To the reader: each result here is what a machine-learned model estimates the named functional would give, not a calculation or measurement. Some random noise has been added.

Density functional theory with estimated r2SCAN+rVV10 puts the separation energy per unit area (after relaxation, impurity kept on the side that minimizes the energy) for an interface holding 1.3e15 atoms/cm² of Cl between Rh(111) and MgF2(101) (rutile structure) (remark: this method failed a lab check: a work of adhesion's change between two substrates) at about 0.4 J/m².
For a substitutional Zr atom as a nearest neighbour of one O atom in an interstitial position in Ge, estimated HSE06 gives the neutral-pair binding energy as 2.2 eV.
If you need the defect binding energy (pair and separate parts all uncharged, positive means bound) for a single Te atom replacing Ge and an interstitial O atom side by side in germanium, estimated HSE06 gives 0.7 eV.
Within estimated HSE06, the binding energy (drop in energy from two distant neutral defects to one neutral pair) for Br substituting for As and one Au atom in place of a host Ga atom side by side in In0.5Ga0.5As, with In and Ga in alternate (001) planes (the real alloy is mostly random) comes to about 1.47 eV.
For the solute segregation energy (energy with the dopant at its preferred interface site less that with it in the semiconductor) of substitutional Al at an interface site in the Er5Si3 (Mn5Si3 type)/Ge(111) stack (remark: an idealized interface), estimated r2SCAN yields about -0.9 eV.
Estimated HSE06 defect binding energy (pair and separate parts all uncharged, positive means bound) for Ca at a site normally held by In paired with Zr occupying one Ga site at nearest-neighbour distance in crystalline InGaZnO4, with Ga and Zn ordered in rows: about 2.9 eV.
If you need the interfacial dopant segregation energy for the Nb3Sn (relaxed from COD 1523423)/Si(001) interface with interstitial F (remark: an idealized interface), estimated r2SCAN gives about -1.90 eV.
In estimated HSE06, the defect binding energy (pair and separate parts all uncharged, positive means bound) associated with a single Au adatom and a single Ni atom replacing Mo on neighbouring sites in monolayer MoSe2 is 1.5 eV.
Our estimated HSE06 estimate of the association energy (energy released on pairing, with all species neutral) for a single Cu atom replacing Ti and one Sb atom in place of a host O atom side by side in anatase TiO2 is 4.8 eV.
